Surrogate-model predictions

We ran ML-r2SCAN+rVV10 on ZnS(111)B (F-43m)/C(111) (Fd-3m) and found that its interfacial work of separation is 2.4 J/m².